monoclinic intermetallic Ca6ZnGa3 (P21/m) by ML-r2SCAN → C_abs/V of a small sphere in water (700–1350 nm) 5.20 μm²/μm³
tetragonal intermetallic InZrNi2 (P4/mmm) by ML-r2SCAN → C_abs/V of a small sphere in water (700–1350 nm) 6.51 μm²/μm³
orthorhombic intermetallic BaNiZn3 (Cmcm) by ML-r2SCAN → C_abs/V of a small sphere in water (700–1350 nm) 5.58 μm²/μm³
tetragonal intermetallic Zr4CoGa (I422) by ML-r2SCAN → C_abs/V of a small sphere in water (700–1350 nm) 4.14 μm²/μm³
Sr4ZnCdNi8Sb3As3 (P-42m) by ML-r2SCAN → C_abs/V of a small sphere in water (700–1350 nm) 8.32 μm²/μm³
Sr5Sc3In7Sn2Rh (Pmm2) by ML-r2SCAN → C_abs/V of a small sphere in water (700–1350 nm) 5.41 μm²/μm³
orthorhombic intermetallic MgTa2Al2Ag3 (Cmcm) by ML-r2SCAN → C_abs/V of a small sphere in water (700–1350 nm) 5.02 μm²/μm³
cubic MnTe3Co4 (Im-3m) by ML-r2SCAN → C_abs/V of a small sphere in water (700–1350 nm) 5.76 μm²/μm³
Ta5Mo7 (Cmmm) by ML-r2SCAN → C_abs/V of a small sphere in water (700–1350 nm) 4.05 μm²/μm³
tetragonal intermetallic Hf5Ga3 (P4/mmm) by ML-r2SCAN → C_abs/V of a small sphere in water (700–1350 nm) 5.40 μm²/μm³
orthorhombic intermetallic YReSn2 (Cmcm) by ML-r2SCAN → C_abs/V of a small sphere in water (700–1350 nm) 4.74 μm²/μm³
orthorhombic CPd2Ag5 (Pbam) by ML-r2SCAN → C_abs/V of a small sphere in water (700–1350 nm) 5.34 μm²/μm³
orthorhombic cesium gold sulfide (CsAu4S3) (Pmmn) by ML-r2SCAN → C_abs/V of a small sphere in water (700–1350 nm) 5.68 μm²/μm³
cubic intermetallic YMgIn2 (Fm-3m) by ML-r2SCAN → C_abs/V of a small sphere in water (700–1350 nm) 4.90 μm²/μm³
orthorhombic intermetallic YbAu (Cmcm) by ML-r2SCAN → C_abs/V of a small sphere in water (700–1350 nm) 4.79 μm²/μm³
orthorhombic Sr10Zn16Ge24P5 (Pmn21) by ML-r2SCAN → C_abs/V of a small sphere in water (700–1350 nm) 4.01 μm²/μm³
cubic Y2Al4Fe2IrRh (F-43m) by ML-r2SCAN → C_abs/V of a small sphere in water (700–1350 nm) 5.25 μm²/μm³
hexagonal intermetallic Mg6InMn (P-6m2) by ML-r2SCAN → C_abs/V of a small sphere in water (700–1350 nm) 2.58 μm²/μm³
tetragonal intermetallic HfMoZn (I4mm) by ML-r2SCAN → C_abs/V of a small sphere in water (700–1350 nm) 4.25 μm²/μm³
tetragonal Sc2Mg2Cu2PtSb (P-4m2) by ML-r2SCAN → C_abs/V of a small sphere in water (700–1350 nm) 5.87 μm²/μm³
monoclinic intermetallic SrY3Ir (P21/m) by ML-r2SCAN → C_abs/V of a small sphere in water (700–1350 nm) 7.06 μm²/μm³
tetragonal intermetallic Pd3NiZn12 (P4/mmm) by ML-r2SCAN → C_abs/V of a small sphere in water (700–1350 nm) 3.08 μm²/μm³
orthorhombic MgSc2ZnIn4Bi4 (Cmcm) by ML-r2SCAN → C_abs/V of a small sphere in water (700–1350 nm) 2.86 μm²/μm³
rhombohedral intermetallic Sc3MnPd4 (R-3m) by ML-r2SCAN → C_abs/V of a small sphere in water (700–1350 nm) 6.74 μm²/μm³
monoclinic zirconium manganese silicide (Zr5Mn5Si2) (C2) by ML-r2SCAN → C_abs/V of a small sphere in water (700–1350 nm) 4.38 μm²/μm³
Mn5Ni3Sb4 (P-43m) by ML-r2SCAN → C_abs/V of a small sphere in water (700–1350 nm) 9.5 μm²/μm³
tetragonal Zn2Y2Ge2O (I4/mmm) by ML-r2SCAN → C_abs/V of a small sphere in water (700–1350 nm) 4.12 μm²/μm³
cubic intermetallic TaCoNiZn (F-43m) by ML-r2SCAN → C_abs/V of a small sphere in water (700–1350 nm) 3.48 μm²/μm³
hexagonal intermetallic NaSn2 (P6/mmm) by ML-r2SCAN → C_abs/V of a small sphere in water (700–1350 nm) 2.05 μm²/μm³
La4AlIn6Te6Au (P321) by ML-r2SCAN → C_abs/V of a small sphere in water (700–1350 nm) 5.44 μm²/μm³
tetragonal titanium cobalt silicide (TiCo4Si10) (I4/mmm) by ML-r2SCAN → C_abs/V of a small sphere in water (700–1350 nm) 8.00 μm²/μm³
trigonal iridium magnesium silicide (Ir3MgSi2) (P-3m1) by ML-r2SCAN → C_abs/V of a small sphere in water (700–1350 nm) 8.00 μm²/μm³